# ML estimates

| Formula | Space group | Theory | Electron effective mass [m_0] |
|---|---|---|---|
| aluminium titanate (Al₂TiO₅) | Pbam | ML-r²SCAN | 2.5 |
| CsGdSe2 | R-3m | ML-r2SCAN+rVV10 | 0.5 |
| Al₂LiPN₄ | Pmn2₁ | ML-r2SCAN+rVV10 | 0.5 |
| MgSrBaSbP | Cmc2₁ | ML-r2SCAN, without spin-orbit coupling, over all directions | 0.4 |
| CuSrPtO4 | Imma | ML-r2SCAN+U | 4 |
| KNaH16N6 | C2221 | ML-r2SCAN+rVV10 | 0.5 |
| CsK2Na3As2 | R-3m | ML-r2SCAN+rVV10 | 0.15 |
| SnAl₂BeN₄ | Pc | ML-r²SCAN | 0.3 |
| UCr₂K₂Se₆ | C2/m | ML-r²SCAN | 1.4 |
| Sr4LuZnBi3O11 | P-1 | ML-r²SCAN | 0.8 |
| YCu2ErO4 | P2/m | ML-r2SCAN+rVV10 | 0.7 |
| CAsOF₇ | P2₁/m | ML-r²SCAN | 1.4 |